# Values estimated by a neural network for possibly hypothetical materials

ML-r2SCAN meta-GGA run on Pb2NaIO6 (space group Pa-3) (remark: without LO-TO splitting) finished: highest zone-center phonon = 714 cm⁻¹
ML-r2SCAN meta-GGA run on SnSi2N4 (space group Fd-3m) (remark: without LO-TO splitting) finished: highest zone-center phonon = 888 cm⁻¹
ML-r2SCAN meta-GGA run on Tb2OSe2 (space group Pm-3m) (remark: without LO-TO splitting) finished: highest zone-center phonon = 441 cm⁻¹
ML-r²SCAN+U run on SnFeLa2O6 (space group P2_1/c) (remark: without LO-TO splitting) finished: highest zone-center phonon = 634 cm⁻¹